compound	symmetry	case	method	remark	result
amorphous Ge0.3As0.38Te0.32	-	-	ML-r2SCAN meta-GGA	a learned potential made the glass	dielectric constant κ (static) 21.5
amorphous SiO2/HfO2 with a mixed-oxide dipole layer (75% Sm, 25% Mo)	-	-	ML-r2SCAN meta-GGA	a learned potential made the glass; this method failed a lab check; the HfO2 is largely crystalline	Vth shift -0.380 V
Nd3FeO3	Cm	-	ML-r²SCAN+rVV10	-	bulk modulus K 112 GPa
amorphous Ge0.39As0.16Se0.45	-	-	ML-r2SCAN meta-GGA	a learned potential made the glass	dielectric constant κ (static) 15.7
tetragonal lead titanate (100) on trigonal barium zincate (10-12), lattice match 2	-	-	ML-r²SCAN+rVV10	this method failed a lab check	work of separation W_sep 1.88 J m-2
amorphous K76W24 oxide	-	-	ML-r2SCAN meta-GGA	a learned potential made the glass	dielectric constant κ (static) 8.8
ordered Ba0.6Ca0.4CeO3	C2/c	-	ML-HSE06 hybrid DFT	-	εs 23.7
HoCoO3	R-3c	-	ML-r²SCANh	-	formation energy -2.63 eV atom⁻¹
RuB2 on Si(001), with segregated Hf	-	-	ML-r2SCAN meta-GGA	-	interfacial energy 0.83 J m-2
chromium(110) on ruthenium dioxide (101)	-	-	ML-r²SCAN+rVV10	this method failed a lab check	work of separation W_sep 4.24 J m-2
Al0.4375Ga0.5625As0.9375Sb0.0625/aluminum phosphide, coherently strained to (001)-oriented In0.5625Ga0.4375P	-	-	ML-HSE06 with spin–orbit coupling	this method failed a lab check	barrier height for holes going from Al0.4375Ga0.5625As0.9375Sb0.0625 to AlP 0.75 eV
(10-1) CaMg5O6 surface	C2/m	from the bulk band edges	ML-HSE06 hybrid DFT	-	valence band maximum below the vacuum level 5.56 eV
Nb	Im-3m	dilute Ca solute	ML-r2SCAN meta-GGA	-	heat of solution with respect to the pure elemental solute 2.32 eV
VNbO2N2	I4_1md	temperature: 300	ML-r2SCAN meta-GGA	-	isotropic average of the lattice thermal conductivity tensor at 300 K without isotopic disorder (phonon Boltzmann equation, r2SCAN meta-GGA) 7.0 W m-1 K-1
amorphous Zn0.45Ga0.2Sn0.2Ge0.15O1.45	-	-	ML-r²SCAN+rVV10	a learned potential made the glass	elastic modulus (E) 101 GPa
Hg3In2Sr6As8	P6_3/mmc	-	ML-r²SCAN+rVV10	-	isotropic average of the lattice thermal conductivity tensor at 300 K without isotopic disorder (phonon Boltzmann equation, r2SCAN meta-GGA) 1.21 W m-1 K-1
CaAl3	P63/mmc	(0001) surface	ML-r²SCAN+rVV10	-	work function 3.17 eV
amorphous Ge16Sb10S63Se11	-	-	ML-r²SCAN with HSE06's shift	a learned potential made the glass; this method failed a lab check	predicted optical band gap Eg from the Tauc plot 2.13 eV
GaMg2LaO5	P1	-	ML-r2SCAN meta-GGA	-	bulk modulus K 141 GPa
(001) FeCr3Zn6Mn2O16 surface	P-4	from the bulk band edges	ML-HSE06 hybrid DFT	-	valence band maximum below the vacuum level 5.64 eV
Fe6Ge2C	P4/mmm	-	ML-r2SCAN meta-GGA	-	room-temperature resistivity 57 μΩ cm
(101) IrZrSc2 surface	Cmcm	-	ML-r2SCAN meta-GGA	-	work function 3.55 eV
amorphous Pb58Si42 oxide	-	-	ML-r2SCAN meta-GGA	a learned potential made the glass	dielectric constant κ (static) 14.0
In5Mo4	I4/mmm	(301) surface	an ML model of the study of adsorption in HSE06 (starting from r²SCAN's structures)	-	energy of adsorption of NH3 from the Heyd–Scuseria–Ernzerhof (HSE06) functional -0.73 eV